Calculated results with some random noise added

approximate HSE06 predicts that Ca on the La sublattice paired with a vacancy on the Al sublattice at nearest-neighbour distance in rhombohedral LaAlO3 (remark: the host may rearrange around Ca_La–v_Al(+1); a lower state of Ca_La–v_Al(+1) may be missing; the host may rearrange around v_Al(+2); a lower state of v_Al(+2) may be missing) has a fixed-charge binding energy for Ca_La(-1) + v_Al(+2) → Ca_La–v_Al(+1) of 1.18 eV.